Task: estimate the ML-r2SCAN+rVV10 result for the PbWO4(101)–Mo(110) interface (remark: this method failed a lab check).
Answer: work of separation (WoS) 1.06 J m-2